# Values estimated by a neural network for known or invented materials (not first-principles results)

## tetragonal Ta2B(001)/cubic CaF2(111) interface
ML-r2SCAN+rVV10 results
remark: this method failed a lab check
interfacial work of separation: 0.77 J/m^2

## tetragonal Sn(100)/rhombohedral boron subnitride B13N2(0001) interface
ML-r2SCAN+rVV10 results
remark: this method failed a lab check
interfacial work of separation: 2.01 J/m^2

## cubic CdTe(110)/rhombohedral KLaTe2(0001) interface
ML-r2SCAN+rVV10 results
remark: this method failed a lab check
interfacial work of separation: 0.17 J/m^2

## Im-3 IrSb3(110) on Pbca PdSe2(001)
ML-r2SCAN+rVV10 results
remark: this method failed a lab check
interfacial work of separation: 0.83 J/m^2

## monoclinic Ba2ZnO3(010)/hexagonal InN(11-20) interface
ML-r2SCAN+rVV10 results
remark: this method failed a lab check
interfacial work of separation: 1.00 J/m^2

## tetragonal TeO2(110)/orthorhombic ZnAs(100) interface
ML-r2SCAN+rVV10 results
remark: this method failed a lab check
interfacial work of separation: 0.63 J/m^2

## zircon-type TaBO4(110)/cubic RuTe2(110) interface, fit 2
ML-r2SCAN+rVV10 results
remark: this method failed a lab check
interfacial work of separation: 0.62 J/m^2

## cubic PtSn2(110)/cubic BaF2(110) interface
ML-r2SCAN+rVV10 results
remark: this method failed a lab check
interfacial work of separation: 0.33 J/m^2

## rhombohedral LiTaO3(11-20)/trigonal BaMg2Sb2(0001) interface
ML-r2SCAN+rVV10 results
remark: this method failed a lab check
interfacial work of separation: 0.99 J/m^2

## cubic TmAu(100)/hexagonal Pr(0001) interface
ML-r2SCAN+rVV10 results
remark: this method failed a lab check
interfacial work of separation: 2.38 J/m^2

## orthorhombic Ti3B4(001)/cubic PbS(111) interface
ML-r2SCAN+rVV10 results
remark: this method failed a lab check
interfacial work of separation: 2.10 J/m^2

## rhombohedral Al2O3(0001)/cubic Nb3Sn(111) interface
ML-r2SCAN+rVV10 results
remark: this method failed a lab check
interfacial work of separation: 2.44 J/m^2

## cubic GaP(100)/orthorhombic perovskite CaMnO3(010) interface
ML-r2SCAN+rVV10 results
remark: this method failed a lab check
interfacial work of separation: 2.27 J/m^2

## tetragonal TiAl(110)/orthorhombic Rb2Se3(010) interface
ML-r2SCAN+rVV10 results
remark: this method failed a lab check
interfacial work of separation: 1.84 J/m^2

## Cmcm CaAg(001) on P21/c La2SiO5(100)
ML-r2SCAN+rVV10 results
remark: this method failed a lab check
interfacial work of separation: 1.04 J/m^2

## cubic Rb2SnCl6(111)/tetragonal Ti5Si4(001) interface
ML-r2SCAN+rVV10 results
remark: this method failed a lab check
interfacial work of separation: 1.79 J/m^2